Source of all values: a machine-learned model estimating the named method's output, not calculations or measurements. Some random noise has been added.

The ML-predicted HSE06 functional places the neutral binding energy (referenced to the two isolated neutral defects, positive if pairing is favoured) for the nearest-neighbour configuration of substitutional Ca on the Si site and interstitial N in silicon at 2.4 eV.
Here the pair binding energy for a pair of adjacent defects in Si (Fd-3m) comprising Zr at an interstitial site and a single Cl atom replacing Si (remark: all defects neutral) is given by ML-predicted HSE06 as 2.3 eV.
The ML-predicted r2SCAN+rVV10 number for the relaxed work of separation (impurity left on the energetically preferred surface) of the RuAl(110)/Hf-ended SrHfO3(101) (orthorhombic perovskite structure) boundary decorated with 1.3e15 atoms/cm² of N (remark: this method failed a lab check: a work of adhesion's change between two substrates) is about 0.63 J/m2.
We consider germanium containing interstitial Al attached to the dopant-decorated vacancy P3V (remark: all defects neutral), for which the ML-predicted HSE06 binding energy of the added interstitial is 5.0 eV.
Note that the ML-predicted HSE06 pair stabilization energy (energy saved by combining two neutral defects into a neutral complex) for one Na atom in place of a host Ge atom immediately neighbouring C substituting for Ge in SiGe, ordered as zinc blende (the real alloy is random) is 0.7 eV.
As for one Hf atom in an interstitial position at an interface site in the Cr3Si/Si(110) stack (remark: an idealized interface), the bulk-to-interface segregation energy with ML-predicted r2SCAN comes out at about -2.7 eV.
As for Cu(001) in contact with Ta-ended aluminium diboride-type TaB2(0001) across an interface containing B at a dose of 1.1e15 cm^-2 (remark: not checked against measurements), the work of adhesion (energy per area to part the interface into relaxed surfaces, leaving the impurity where the energy is lower) with ML-predicted r2SCAN comes out at 4.0 J/m².
Turning to SiO2(100) (rutile structure) covered first with N at 0.60 monolayer coverage and then with Mo(110) (remark: this method failed a lab check: a work of adhesion's change between two substrates), the ML-predicted r2SCAN+rVV10 relaxed work of adhesion amounts to about 1.0 J/m2.
Question: For the Cd-on-Si substitution and substitutional Br on the O site in adjacent positions in the α-quartz SiO2 lattice, what is the neutral-pair binding energy (positive when the pair is more stable than its separate neutral parts) in ML-predicted HSE06? Answer: 7.06 eV.
Q: What is the ML-predicted HSE06 pairing energy (isolated neutral defects minus neutral pair, positive if bound) for an extra H atom between lattice sites in the first coordination shell of the Cl interstitial in Ga2O3 (C2/m)? A: 2.1 eV.
The short answer is that the ML-predicted r2SCAN dopant segregation energy (best interface site relative to the semiconductor interior, negative if the interface is preferred) for the Zr interstitial at an interface site in the Au/Si(110) stack (remark: an idealized interface) is -3.7 eV.
This section concerns Sb(0001) on Re-ended ReB2(0001) (rhenium diboride structure) with 10.3 Cl atoms per square nanometre trapped beneath the film (remark: this method has passed no lab check, and failed one on pairs that react), whose separation energy per unit area (after relaxation, impurity kept on the side that minimizes the energy) in ML-predicted r2SCAN+rVV10 is 0.39 J/m².
ML-predicted r2SCAN predicts the segregation energy per dopant atom for a single Zn atom replacing Si at the junction of ErBi (relaxed from COD 1539423) and Si(111) (remark: an idealized interface) to be -1.67 eV.
With exchange and correlation described by ML-predicted HSE06, the association energy (energy released on pairing, with all species neutral) for bulk hexagonal BN containing a single C interstitial and substitutional Sr on the B site as nearest neighbours is 4.4 eV.
The binding energy (neutral pair relative to its separate neutral parts, positive if bound) obtained with ML-predicted HSE06 for one Ta atom in place of a host Si atom and Na occupying one Si site on neighbouring sites in SiGe, ordered as zinc blende (the real alloy is random) is 1.74 eV.
